{"formula": "film of PdCoO₂ (0001) (R3̄m) on Si (111) (Fd3̄m), fit 2", "xc": "ML-r²SCAN+rVV10", "remark": "this method failed a lab check", "W_sep [J/m2]": 4.73}
{"formula": "film of AcOCl (001) (P4/nmm) on Y₂O₃ (110) (Ia3̄)", "xc": "ML-r²SCAN+rVV10", "remark": "this method failed a lab check", "W_sep [J/m2]": 0.59}
{"formula": "film of NiGe (101) (Pnma) on BaZnOS (110) (Cmcm)", "xc": "ML-r²SCAN+rVV10", "remark": "this method failed a lab check", "W_sep [J/m2]": 1.58}
{"formula": "film of PbI₂ (0001) (P6₃mc) on CuCl (100) (F4̄3m)", "xc": "ML-r²SCAN+rVV10", "remark": "this method failed a lab check", "W_sep [J/m2]": 0.22}